## GaFePO (P-1), temperature: 300
ML-r2SCAN results
average lattice thermal conductivity κ_L at 300 K without isotope scattering (Boltzmann transport equation, r2SCAN): 6.7 W m⁻¹ K⁻¹

## monoclinic Na2Zn2Si5O13 (C2/m), temperature: 300
ML-r2SCAN results
average lattice thermal conductivity κ_L at 300 K without isotope scattering (Boltzmann transport equation, r2SCAN): 1.61 W m⁻¹ K⁻¹

## orthorhombic KRhHfO4 (Imma)
ML-r2SCAN results
average lattice thermal conductivity κ_L at 300 K without isotope scattering (Boltzmann transport equation, r2SCAN): 7.8 W m⁻¹ K⁻¹

## tetragonal ZnInAlTe4 (I-4), temperature: 300
ML-r2SCAN results
average lattice thermal conductivity κ_L at 300 K without isotope scattering (Boltzmann transport equation, r2SCAN): 4.6 W m⁻¹ K⁻¹

## triclinic C11H12N4 (P-1)
ML-r2SCAN+rVV10 results
average lattice thermal conductivity κ_L at 300 K without isotope scattering (Boltzmann transport equation, r2SCAN): 1.69 W m⁻¹ K⁻¹

## monoclinic DyInO3 (dysprosium indate) (C2/c), temperature: 300
ML-r2SCAN results
average lattice thermal conductivity κ_L at 300 K without isotope scattering (Boltzmann transport equation, r2SCAN): 6.0 W m⁻¹ K⁻¹

## hexagonal PbGa12O19 (P63mc)
ML-r2SCAN results
average lattice thermal conductivity κ_L at 300 K without isotope scattering (Boltzmann transport equation, r2SCAN): 2.06 W m⁻¹ K⁻¹

## triclinic Gd8Lu7VO24 (P-1), for T = 300 K
ML-r2SCAN results
lattice contribution to thermal conductivity in the isotopically pure limit: 3.9 W m⁻¹ K⁻¹

## monoclinic Hf2Cd2Fe4PdS12 (Cm), for T = 300 K
ML-r2SCAN results
lattice contribution to thermal conductivity in the isotopically pure limit: 1.48 W m⁻¹ K⁻¹

## SrCaS2 (R-3m), at 300 K
ML-r2SCAN+rVV10 results
lattice contribution to thermal conductivity in the isotopically pure limit: 10.1 W m⁻¹ K⁻¹

## LiBaAsO4 (Pnma)
ML-r2SCAN results
average lattice thermal conductivity κ_L at 300 K without isotope scattering (Boltzmann transport equation, r2SCAN): 1.48 W m⁻¹ K⁻¹

## orthorhombic Rb2Th2S5 (Cmce), for T = 300 K
ML-r2SCAN+rVV10 results
lattice contribution to thermal conductivity in the isotopically pure limit: 1.65 W m⁻¹ K⁻¹

## monoclinic Gd(CrO4)Cl (P21/c), for T = 300 K
ML-r2SCAN results
lattice contribution to thermal conductivity in the isotopically pure limit: 1.47 W m⁻¹ K⁻¹

## monoclinic MgGeAsP (Cc), temperature: 300
ML-r2SCAN results
average lattice thermal conductivity κ_L at 300 K without isotope scattering (Boltzmann transport equation, r2SCAN): 16.1 W m⁻¹ K⁻¹

## triclinic Cd4Ni3P14At2 (P-1), for T = 300 K
ML-r2SCAN results
lattice contribution to thermal conductivity in the isotopically pure limit: 2.53 W m⁻¹ K⁻¹

## orthorhombic GaSi3C3N (Pccm), temperature: 300
ML-r2SCAN results
average lattice thermal conductivity κ_L at 300 K without isotope scattering (Boltzmann transport equation, r2SCAN): 177 W m⁻¹ K⁻¹